# Surrogate-model predictions for real and hypothetical materials (not first-principles results)

ML-r²SCAN run on triclinic Li3Sc(BO3)2 (P-1) finished: stiffness coefficient c66 = 59 GPa
ML-r²SCAN run on tetragonal Mg5Au4Ga (P4/mmm) finished: stiffness coefficient c66 = 55 GPa
ML-r²SCAN run on monoclinic MnSr6Al (Cm) finished: stiffness coefficient c66 = 10 GPa
ML-r2SCAN+U run on B2V2N7 (C2/c) finished: stiffness coefficient c66 = 85 GPa
ML-r²SCAN run on orthorhombic IrSnS (Pca21) finished: stiffness coefficient c66 = 73 GPa
ML-r²SCAN run on tetragonal ScSeAg4 (P4/mmm) finished: stiffness coefficient c66 = 30 GPa
ML-r²SCAN run on CrMn2Co (P4/mmm) finished: stiffness coefficient c66 = 105 GPa
ML-r²SCAN run on Y7Sb3O18 (C222) finished: stiffness coefficient c66 = 73 GPa
ML-r²SCAN run on monoclinic Ca2Si9B36C (Cm) finished: stiffness coefficient c66 = 134 GPa
ML-r²SCAN run on orthorhombic CaRu2GeO (Cmcm) finished: stiffness coefficient c66 = 63 GPa
ML-r²SCAN run on tetragonal Mg3In12Ag (P4/mmm) finished: stiffness coefficient c66 = 7 GPa
ML-r²SCAN run on monoclinic Ba3CaMgGe6Ru10 (C2/m) finished: stiffness coefficient c66 = 53 GPa